Estimates, from a fitted model

For each compound: ML-estimated highest zone-centre phonon frequency [cm⁻¹]; ML-estimated Young's modulus [GPa]; ML-estimated characteristic Debye temperature [K]
ZnGeO<sub>2</sub> = 672 80 332
Au<sub>3</sub>As = 185 60 149
EuCo<sub>1.536</sub>Cr<sub>0.384</sub>As<sub>2</sub> = 286 110 251
HgP = 365 58 176
Rb2Mo2Cr3O16 = 1039 33 246
Y<sub>4</sub>Sb<sub>2</sub>Sn = 214 90 245
Sn2Sb3Te3SI5 = 251 26 135
TeGe4S6 = 425 27 194
CeGaI = 208 47 169
MnSbS<sub>3</sub> = 333 50 244
Na<sub>2</sub>PdO<sub>2</sub> = 536 80 373
CdSe0.55Te0.45 = 180 41 170
Cs<sub>2</sub>PtBr<sub>2</sub> = 199 21 120
Cs<sub>0.1</sub>Al<sub>1.9</sub>NiSe<sub>4</sub> = 431 50 219
Sr<sub>2</sub>MnWSe<sub>6</sub> = 288 46 192
Sm(CoSb<sub>3</sub>)<sub>4</sub> = 252 140 296